Surrogate-model predictions

{"compound": "film of SrMg2As2 (0001) on HfSe3 (101)", "method": "ML-r²SCAN+rVV10", "work of separation [J/m²]": 0.65}
{"compound": "film of Gd2BiO2 (001) on PbTe (110)", "method": "ML-r²SCAN+rVV10", "remark": "this method failed a lab check: work of separation", "work of separation [J/m²]": 1.48}
{"compound": "film of TbTe (100) on Cu3Al (001)", "method": "ML-r²SCAN+rVV10", "work of separation [J/m²]": 1.43}
{"compound": "film of Pd3Sn (111) on FeCo (110)", "method": "ML-r²SCAN+rVV10", "work of separation [J/m²]": 3.44}
{"compound": "P-3m1 Ag2F(10-10) on Pm-3m CoGa(111)", "method": "ML-r²SCAN+rVV10", "work of separation [J/m²]": 2.25}
{"compound": "film of MnPd (110) on tetragonal GeO2 (100)", "method": "ML-r²SCAN+rVV10", "remark": "this method failed a lab check: work of separation", "work of separation [J/m²]": 1.55}
{"compound": "Cmcm CrB(021) on P6/mmm VB2(10-11)", "method": "ML-r²SCAN+rVV10", "work of separation [J/m²]": 5.3}
{"compound": "film of Tm (0001) on Co2AlSi2 (0001)", "method": "ML-r²SCAN+rVV10", "work of separation [J/m²]": 3.96}
{"compound": "film of IrSi (011) on Al (100)", "method": "ML-r²SCAN+rVV10", "work of separation [J/m²]": 2.66}
{"compound": "CoAl (110)/LaAlO3 (10−10)", "method": "ML-r²SCAN+rVV10", "remark": "this method failed a lab check: a work of adhesion's change between two substrates", "work of separation [J/m²]": 1.11}
{"compound": "film of Pt (111) on Au (100)", "method": "ML-r²SCAN+rVV10", "work of separation [J/m²]": 3.16}
{"compound": "film of AlSb (100) on GaTe (20-1)", "method": "ML-r²SCAN+rVV10", "work of separation [J/m²]": 0.27}
{"compound": "film of Mo (110) on Nb2Se (100)", "method": "ML-r²SCAN+rVV10", "work of separation [J/m²]": 3.12}
{"compound": "film of CsN3 (100) on CaSe (100)", "method": "ML-r²SCAN+rVV10", "work of separation [J/m²]": 0.51}
{"compound": "film of Ca3SiO (110) on SrZnO2 (001)", "method": "ML-r²SCAN+rVV10", "work of separation [J/m²]": 1.46}
{"compound": "film of PtIn2 (111) on NbAu2 (11-20)", "method": "ML-r²SCAN+rVV10", "work of separation [J/m²]": 2.38}
{"compound": "P63/mmc Tl(10-11) on Pnma FeB(110)", "method": "ML-r²SCAN+rVV10", "work of separation [J/m²]": 1.34}
{"compound": "Amm2 BaTiO3(100) on Cmc21 Sr2Nb2O7(010)", "method": "ML-r²SCAN+rVV10", "work of separation [J/m²]": 1.21}
{"compound": "film of W2C (010) on RhF3 (01-12)", "method": "ML-r²SCAN+rVV10", "remark": "this method failed a lab check: work of separation", "work of separation [J/m²]": 3.25}
{"compound": "P-3m1 Ag2BaS2(10-11) on R-3m KLuS2(0001)", "method": "ML-r²SCAN+rVV10", "work of separation [J/m²]": 0.47}
{"compound": "film of Ni (100) on TaSb2 (20-1)", "method": "ML-r²SCAN+rVV10", "work of separation [J/m²]": 2.9}
{"compound": "P43212 Cu2S(100) on Cmce BaB2Se6(001)", "method": "ML-r²SCAN+rVV10", "work of separation [J/m²]": 0.28}
{"compound": "film of Ti6O (0001) on trigonal La2O3 (0001)", "method": "ML-r²SCAN+rVV10", "remark": "this method failed a lab check: work of separation", "work of separation [J/m²]": 2.3}
{"compound": "film of HfB2 (0001) on Nb6C5 (110)", "method": "ML-r²SCAN+rVV10", "work of separation [J/m²]": 4.58}